Neural-network predictions for real and hypothetical materials (not first-principles results)

When a neutral O vacancy in AsV4O10 in C2/m (O-rich) is calculated with ML-r2SCAN, the E_f is 2.4 eV.
We ran ML-r²SCAN+rVV10 with HSE06 band edges on a Ga(010) contact to 1L-TiS3 (remark: this method failed a lab check) and found that its n-type Schottky barrier height is 0.2 eV.